In place of calculations or measurements, all entries below give a machine-learned model's estimate of what the named method would yield. Some random noise has been added.

We consider an overlayer of Ru(0001) on rutile-type SnO2(110) with H at an areal density of 12.4 nm^-2 at the buried interface (remark: this method failed a lab check: a work of adhesion's change between two substrates), for which the surrogate r2SCAN+rVV10 separation energy per unit area (after relaxation, impurity kept on the side that minimizes the energy) is 1.1 J m-2.
Question: For Sb(0001) deposited over Cl at a coverage of 0.71 ML on tugarinovite-type WO2(111) (remark: not checked against measurements), what is the impurity-modified work of separation in surrogate r2SCAN meta-GGA? Answer: 0.1 J m-2.
Surrogate r2SCAN+rVV10 puts the relaxed film-substrate work of separation for HfO2(001) (baddeleyite type) covered first with N at a coverage of 0.20 ML and then with Pt(111) (remark: this method failed a lab check: a work of adhesion's change between two substrates) at about 1.03 J m-2.
For the interface between Pd(111) and WC-terminated ζ-Fe2N-type W2C(110) containing B at a coverage of 0.24 ML (remark: not checked against measurements), we find the surrogate r2SCAN meta-GGA relaxed work of adhesion to be about 3.1 J m-2.
